A fitted model's guesses for real and hypothetical materials (not first-principles results).

Formula  Space group  Case  Method  Work function [eV]
ScRh  Cmcm  (100) slab  ML-DFT (r2SCAN)  3.64